Machine-learning estimates, not calculations

Vacancy-mediated Cd diffusion in SiC in P63mc (4H, on Si's site, paired with a vacancy of Si, charge 0) was studied in ML-predicted HSE06, where its migration barrier equals 4.84 eV.